Estimates for ideal, clean interfaces

ML-r2SCAN+rVV10 gives Pm-3m TaIr3(100) on Pm-3n W(100) a work of separation W_sep of 6.1 J m⁻².